Estimates for ideal, clean interfaces

rhombohedral Bi<sub>2</sub>Te<sub>3</sub>(0001) covered by tetragonal Ca<sub>4</sub>As<sub>2</sub>O(101) was studied in surrogate r²SCAN+rVV10, where its work of separation W<sub>sep</sub> equals 0.6 J m⁻².